Surrogate-model predictions

formula & functional & remark & work of separation [J/m²] \\
\hline
Fe2P-type Pd$_{2}$Si (0001)/trigonal MgO$_{2}$H$_{2}$ (0001) interface & estimated r²SCAN+rVV10 & this method failed a lab check: work of separation & 0.59 \\
P21/m ZrTe3(001) on R-3m MoB2(10-14) & estimated r²SCAN+rVV10 & - & 1.13 \\
hexagonal Ru (0001)/orthorhombic CaH$_{2}$ (100) interface & estimated r²SCAN+rVV10 & this method failed a lab check: work of separation & 2.3 \\
tetragonal PbTiO₃ (100)/orthorhombic perovskite LaCrO₃ (100) & estimated r²SCAN+rVV10 & - & 1.91 \\
trigonal CaO$_{2}$H$_{2}$ (0001)/monoclinic Y$_{2}$Si$_{2}$O$_{7}$ (010) interface & estimated r²SCAN+rVV10 & - & 1.13 \\
Pu2C3-type Y$_{2}$C$_{3}$ (100)/tetragonal BaNb$_{4}$O$_{6}$ (001) interface & estimated r²SCAN+rVV10 & - & 1.96 \\
cubic YZn (100)/hexagonal Tm (10$\bar{1}$0) interface & estimated r²SCAN+rVV10 & - & 2.56 \\
rhombohedral Ni$_{3}$Se$_{2}$ (10$\bar{1}$1)/orthorhombic Nb$_{2}$C (201) interface & estimated r²SCAN+rVV10 & - & 2.85 \\
rhombohedral RbSmS$_{2}$ (10$\bar{1}$4)/rhombohedral NiCl$_{2}$ (0001) interface & estimated r²SCAN+rVV10 & - & 0.28 \\
rhombohedral MoS$_{2}$ (0001)/benitoite-type BaTiSi$_{3}$O$_{9}$ (0001) interface & estimated r²SCAN+rVV10 & - & 0.35 \\
I4/mmm SrGa4(101) on Fm-3m PbSe(111) & estimated r²SCAN+rVV10 & this method failed a lab check: work of separation & 1.02 \\
C2/c LaNbO4(010) on Fm-3m Na2Te(111) & estimated r²SCAN+rVV10 & - & 0.39 \\
cubic Laves phase MgCu$_{2}$ (100)/chalcopyrite CaGeN$_{2}$ (001) interface & estimated r²SCAN+rVV10 & this method failed a lab check: work of separation & 1.89 \\
orthorhombic PdGe (101)/K2NiF4-type Ba$_{2}$ZrS$_{4}$ (001) interface & estimated r²SCAN+rVV10 & this method failed a lab check: work of separation & 0.91 \\
orthorhombic NiGe (001)/cubic La (100) interface & estimated r²SCAN+rVV10 & - & 2.89 \\
A15 Cr$_{3}$Si (100)/fcc Cu (111) interface & estimated r²SCAN+rVV10 & - & 3.72 \\
orthorhombic CuTe (001)/tetragonal Ba$_{3}$SiO$_{5}$ (110) interface & estimated r²SCAN+rVV10 & this method failed a lab check: work of separation & 0.36 \\
Fe (110)/matlockite-type LaOCl (001) interface & estimated r²SCAN+rVV10 & this method failed a lab check: a work of adhesion's change between two substrates & 0.69 \\
cubic Sc$_{3}$InN (110)/NaCl-type HgPo (110) interface & estimated r²SCAN+rVV10 & - & 2.63 \\
rhombohedral Y$_{2}$C (10$\bar{1}$4)/monoclinic HfZrO$_{4}$ (001) [ferroelectric hafnia (100)] interface & estimated r²SCAN+rVV10 & this method failed a lab check: work of separation & 2.45 \\
face-centered cubic Pt (111)/cubic Rb$_{2}$SnCl$_{6}$ (100) interface & estimated r²SCAN+rVV10 & this method failed a lab check: work of separation & 0.39 \\
Fm-3m NaI(100) on P4/nmm BiOF(001) & estimated r²SCAN+rVV10 & - & 0.36 \\
cubic AcH$_{2}$ (111)/P-Ti$_{3}$AlC (110) interface & estimated r²SCAN+rVV10 & - & 2.02 \\
monoclinic Pt$_{5}$Se$_{4}$ (001)/orthorhombic InOF (011) interface & estimated r²SCAN+rVV10 & this method failed a lab check: work of separation & 0.62 \\
C54 RuAl$_{2}$ (111)/rhombohedral KErTe$_{2}$ (10$\bar{1}$4) interface & estimated r²SCAN+rVV10 & - & 0.94 \\
Cmcm BaPd(010) on Fddd RuGa2(010) & estimated r²SCAN+rVV10 & this method failed a lab check: work of separation & 1.73 \\
inverse perovskite Ti$_{3}$InN (100)/tetragonal ZrAl$_{3}$ (001) interface & estimated r²SCAN+rVV10 & - & 3.97 \\
cubic NiMnSb (111)/trigonal SrSb$_{2}$O$_{6}$ (11$\bar{2}$0) interface & estimated r²SCAN+rVV10 & this method failed a lab check: work of separation & 3.14 \\
α-Ga (100)/cubic Mg$_{2}$Ge (111) interface & estimated r²SCAN+rVV10 & this method failed a lab check: work of separation & 1.12 \\
cubic ScSb (100)/orthorhombic ThSe$_{2}$ (101) interface & estimated r²SCAN+rVV10 & this method failed a lab check: work of separation & 0.5 \\
cubic TbHg (100)/CuAu-type NbIr (110) interface & estimated r²SCAN+rVV10 & - & 3.5 \\
rhombohedral CaCN$_{2}$ (01$\bar{1}$2)/cubic CdF$_{2}$ (110) interface & estimated r²SCAN+rVV10 & - & 1.5 \\